Machine-learning estimates, not calculations

With ML-predicted r²SCAN+rVV10, we obtain for MoSi₂(001) on an Ar(111) substrate (remark: this method failed a lab check: work of separation) an ideal work of separation of 0.2 J m-2.
With ML-predicted r²SCAN+rVV10, we obtain for ZnSe(100) on a RbAu(110) substrate an ideal work of separation of 0.8 J m-2.
With ML-predicted r²SCAN+rVV10, we obtain for Ta₅B₆(010) on a MnF₂(100) substrate (remark: this method failed a lab check: work of separation) an ideal work of separation of 1.5 J m-2.
Calculations on body-centered cubic W(100) on a Zr(101̄1) substrate with ML-predicted r²SCAN+rVV10 yield an ideal work of separation of 5.7 J m-2.
Calculations on Mo₅Si₃(100) on a ZrN(100) substrate with ML-predicted r²SCAN+rVV10 yield an ideal work of separation of 2.9 J m-2.
With ML-predicted r²SCAN+rVV10, we obtain for the interface between Sr(111) and InTaO₄(1̄11) (remark: this method failed a lab check: a work of adhesion's change between two substrates) an ideal work of separation of 2.6 J m-2.
Calculations on PtSe₂(0001) on a Rh(100) substrate with ML-predicted r²SCAN+rVV10 yield an ideal work of separation of 2.1 J m-2.
Calculations on Pd(111) on a TaSi₂(0001) substrate with ML-predicted r²SCAN+rVV10 yield an ideal work of separation of 5.1 J m-2.
Calculations on ScAuSn(110) on a CaBr₂(100) substrate with ML-predicted r²SCAN+rVV10 yield an ideal work of separation of 0.6 J m-2.
With ML-predicted r²SCAN+rVV10, we obtain for the interface between Y(0001) and KBr(001) (remark: this method failed a lab check: a work of adhesion's change between two substrates) an ideal work of separation of 0.4 J m-2.
With ML-predicted r²SCAN+rVV10, we obtain for CaAg(010) on a HfIr₃(111) substrate an ideal work of separation of 2.6 J m-2.
With ML-predicted r²SCAN+rVV10, we obtain for Ni₃Si(111) on an In₆WO₁₂(0001) substrate (remark: this method failed a lab check: work of separation) an ideal work of separation of 1.3 J m-2.
With ML-predicted r²SCAN+rVV10, we obtain for LaCu₂(0001) on a Cr₂O₃(0001) substrate (remark: this method failed a lab check: work of separation) an ideal work of separation of 2.9 J m-2.
Calculations on TmIn₃(100) on a Cu₃Au(100) substrate with ML-predicted r²SCAN+rVV10 yield an ideal work of separation of 2.7 J m-2.
With ML-predicted r²SCAN+rVV10, we obtain for Zr₅Te₆(112̄0) on an InSe(0001) (P6₃/mmc) substrate (remark: this method failed a lab check: work of separation) an ideal work of separation of 0.5 J m-2.
With ML-predicted r²SCAN+rVV10, we obtain for Zr(0001) on a Li₂Se(110) substrate (remark: this method failed a lab check: work of separation) an ideal work of separation of 1.2 J m-2.
With ML-predicted r²SCAN+rVV10, we obtain for TaTe₂(201̄) on a Co₂B(211) substrate an ideal work of separation of 1.2 J m-2.
With ML-predicted r²SCAN+rVV10, we obtain for Pd₂Si(101̄0) on a Zr(0001) substrate an ideal work of separation of 4.1 J m-2.
With ML-predicted r²SCAN+rVV10, we obtain for TiGa₃(112) on a Ni₂B(211) substrate an ideal work of separation of 3.5 J m-2.
With ML-predicted r²SCAN+rVV10, we obtain for P63/mmc PtSn(10-11) on R-3m RbLuSe2(11-20) (remark: this method failed a lab check: work of separation) an ideal work of separation of 1.2 J m-2.
With ML-predicted r²SCAN+rVV10, we obtain for Pm-3n V3Sb(100) on Pm-3m NdCd(100) an ideal work of separation of 2.9 J m-2.
With ML-predicted r²SCAN+rVV10, we obtain for Ta₂N(101̄0) on a ZnGa₂S₄(100) substrate (remark: this method failed a lab check: work of separation) an ideal work of separation of 2.1 J m-2.
With ML-predicted r²SCAN+rVV10, we obtain for Nb₂AlC(0001) on a CaMg₂Bi₂(0001) substrate (remark: this method failed a lab check: work of separation) an ideal work of separation of 2.2 J m-2.
With ML-predicted r²SCAN+rVV10, we obtain for I4/mmm TiGa3(112) on Pnma Ni3B(011) an ideal work of separation of 3.9 J m-2.